Approximate values from a learned model for possibly hypothetical materials (not first-principles results).

strontium orthoplumbate (Sr₂PbO₄) (I4/mmm, no. 139), migration of the Sr vacancy, ion charge: 2, path: the easiest | ML-r²SCAN on a learned potential's paths | migration barrier E_m: 1.1 eV
luzonite-type Ga₃InAs₄, interstitial Ga (Gaᵢ) diffusion, ion charge: 3, path: the easiest | ML-r²SCAN on a learned potential's paths | migration barrier E_m: 1.0 eV
Sn₂PdIn₃ (Cmmm, no. 65) | ML-r2SCAN | heat of formation: -0.1 eV atom⁻¹
MnAg₄Se₄ (102) surface (I4̄2m, no. 121) | ML-r2SCAN | E_surf: 0.3 J/m2